Values estimated by a neural network for known or invented materials (not first-principles results):

Task: estimate the ML-DFT-r2SCAN result for B and Si on each other's sites in Rh5Si2B (I4/mcm) (charge: 0).
Answer: total energy change on exchanging the positions of two nearby atoms 1.24 eV

Q: What does ML-DFT-r2SCAN give for the Sr_Ni–Ni_Sr double antisite in SrNi2Cu4 (No. 139) (charge: 0)?
A: The total energy change on exchanging the positions of two nearby atoms is 3.07 eV.